# Machine-learning estimates for materials that may not exist (not calculations)

Within ML-r2SCAN+rVV10, amorphous Y84Mo16 oxide (remark: a learned potential made the glass) is found to have a ⟨CN_cation⟩ of 6.19.
Within ML-r2SCAN+rVV10, amorphous Al85Hf10Te5 oxide (remark: a learned potential made the glass) is found to have a ⟨CN_cation⟩ of 4.81.
amorphous Ta41Si38Ge13Ni8 oxide was studied in ML-r2SCAN+rVV10 (remark: a learned potential made the glass), where its ⟨CN_cation⟩ equals 4.64.
melt-quenched amorphous Zr0.53Hf0.47O1.854N0.098 was studied in ML-r2SCAN+rVV10 (remark: a learned potential made the glass), where its ⟨CN_cation⟩ equals 6.45.
melt-quenched amorphous 37.9Nb2O5-62.1ZrO2 (mol%) was studied in ML-r2SCAN+rVV10 (remark: a learned potential made the glass), where its ⟨CN_cation⟩ equals 6.09.
melt-quenched amorphous 69.3WO3-24.8Al2O3-5.9P2O5 (mol%) was studied in ML-r2SCAN+rVV10 (remark: a learned potential made the glass), where its ⟨CN_cation⟩ equals 4.65.
Within ML-r2SCAN+rVV10, melt-quenched amorphous Zr0.4Lu0.34Hf0.26O0.75N0.72 (remark: a learned potential made the glass) is found to have a ⟨CN_cation⟩ of 5.73.
Within ML-r2SCAN+rVV10, melt-quenched amorphous 68.4ZnO-19.1In2O3-12.5Ga2O3 (mol%) (remark: a learned potential made the glass) is found to have a ⟨CN_cation⟩ of 4.64.
Within ML-r2SCAN+rVV10, melt-quenched amorphous Zr0.64Al0.2Ba0.16O1.223N0.345 (remark: a learned potential made the glass) is found to have a ⟨CN_cation⟩ of 5.89.
Within ML-r2SCAN+rVV10, melt-quenched amorphous Hf0.9Al0.1O1.079N0.581 (remark: a learned potential made the glass) is found to have a ⟨CN_cation⟩ of 5.89.
amorphous Al78Ge22 oxide was studied in ML-r2SCAN+rVV10 (remark: a learned potential made the glass), where its ⟨CN_cation⟩ equals 4.67.
melt-quenched amorphous 61ZrO2-39TiO2 (mol%) was studied in ML-r2SCAN+rVV10 (remark: a learned potential made the glass), where its ⟨CN_cation⟩ equals 6.27.
Within ML-r2SCAN+rVV10, melt-quenched amorphous Al0.65Sn0.35O0.786N0.593 (remark: a learned potential made the glass) is found to have a ⟨CN_cation⟩ of 4.68.
melt-quenched amorphous 50.4La2O3-49.6ZrO2 (mol%) was studied in ML-r2SCAN+rVV10 (remark: a learned potential made the glass), where its ⟨CN_cation⟩ equals 6.53.
amorphous Sr38Hf32Al30 oxide was studied in ML-r2SCAN+rVV10 (remark: a learned potential made the glass), where its ⟨CN_cation⟩ equals 5.67.
Within ML-r2SCAN+rVV10, amorphous Y69Al31 oxide (remark: a learned potential made the glass) is found to have a ⟨CN_cation⟩ of 5.68.